All values below are estimates from a machine-learned model of what the named method would give, not calculations or measurements. Some random noise has been added.

Within ML-predicted DFT-HSE06, the E_b for neutral defects (isolated defects minus complex) for a hafnium–germanium defect pair (Hfᵢ–Ge_Ti) in rutile titanium dioxide comes to 0.0 eV.
For Sb(0001) on Ta<sub>2</sub>Si(101) (CuAl2 structure) with 12.3 atoms of nitrogen per square nanometre trapped beneath the film (remark: not checked against measurements), the relaxed separation energy per unit area at the ML-predicted DFT-r2SCAN level of theory is 0.0 J/m².
Result for the Cr_i–O_i center in 2H-tungsten(IV) selenide (P63/mmc, No. 194), ML-predicted DFT-HSE06 level, Eb for neutral defects (> 0 is attractive): about 1.6 eV.
Our ML-predicted DFT-r2SCAN estimate of the segregation energy (minimum dopant energy over interface sites minus its energy within the semiconductor) for an interface between Lu and Si(110) containing an extra oxygen atom between lattice sites (remark: an idealized interface) is about -1.7 eV.
If you need the binding energy of the complex for neutral defects (isolated defects minus complex) for a complex of a substitutional B impurity at the Si site and the S interstitial in zinc-blende Si0.5Ge0.5 (ordered alloy phase), ML-predicted DFT-HSE06 gives about 0.7 eV.
The separation energy per unit area (after relaxation, impurity kept on the side that minimizes the energy) that ML-predicted r2SCAN+rVV10 assigns to Sn(100) deposited over an amount of boron equivalent to 1/3 ML on LiTaO<sub>3</sub>(10-10) (lithium niobate structure) (remark: this method failed a lab check: a work of adhesion's change between two substrates) is 0.3 J/m².
ML-predicted r2SCAN+rVV10 | Cd(0001) deposited over 4.0 chromium atoms per square nanometre on B-terminated Ta<sub>2</sub>B(001) (CuAl2 structure) (remark: this method has passed no lab check, and failed one on pairs that react) | work of separation | about 2.46 J/m²
Our ML-predicted DFT-HSE06 estimate of the binding energy (neutral pair from neutral constituents, > 0 is attractive) for H at the O position paired with vanadium at the Ti position in rutile (TiO2) is 1.9 eV.
ML-predicted DFT-r2SCAN | a single zirconium interstitial at the buried interface of La-covered Si(111) (remark: an idealized interface) | bulk-to-interface transfer energy (dopant energy at the best interface site minus that in the semiconductor) | -2.0 eV
Checked the ML-predicted DFT-HSE06 binding energy of the added interstitial for the complex formed when interstitial chlorine joins the Zn3V cluster in Ge (remark: all defects neutral) and got about 4.89 eV.
With exchange and correlation described by ML-predicted DFT-r2SCAN, the relaxed interfacial work of separation for NaCl(001) (rock salt structure) covered first with sulfur at 5.2 atoms per nm² and then with Ta(110) (remark: not checked against measurements) is 0.0 J/m².
